Surrogate-model predictions

ML-r2SCAN+rVV10 run on VP(10-10)/TiSi2(001) (Cmcm) finished: work of separation = 2.21 J/m²
ML-r2SCAN+rVV10 run on Co2AlSi2(0001)/YSe(100) finished: work of separation = 2.13 J/m²
ML-r2SCAN+rVV10 run on monoclinic MoO2(10-1)/TlF3(010) (remark: this method failed a lab check: work of separation) finished: work of separation = 1.05 J/m²
ML-r2SCAN+rVV10 run on Fm-3m TiN(100) on F-43m CdS(110) (remark: this method failed a lab check: work of separation) finished: work of separation = 0.7 J/m²
ML-r2SCAN+rVV10 run on R-3m PtCoO2(0001) on I4/mcm Ta2Ni(101) finished: work of separation = 6.83 J/m²
ML-r2SCAN+rVV10 run on Nb3Sn(110)/TiSb2(101) finished: work of separation = 3.27 J/m²
ML-r2SCAN+rVV10 run on Fm-3m Pd(100) on P63mc BeO(0001)A (remark: this method failed a lab check: work of separation) finished: work of separation = 1.57 J/m²
ML-r2SCAN+rVV10 run on Si(111)/RbI(110) finished: work of separation = 0.54 J/m²
ML-r2SCAN+rVV10 run on ZnV2O6(001)/La4Ti3O12(0001) finished: work of separation = 0.44 J/m²
ML-r2SCAN+rVV10 run on LaNi2(100)/Ni(111) finished: work of separation = 3.48 J/m²
ML-r2SCAN+rVV10 run on Zr(0001) on a MoB(110) substrate (remark: this method has passed no lab check, and failed one on pairs that react) finished: work of separation = 4.38 J/m²
ML-r2SCAN+rVV10 run on Sr2NI(0001)/MgI2(0001) finished: work of separation = 0.16 J/m²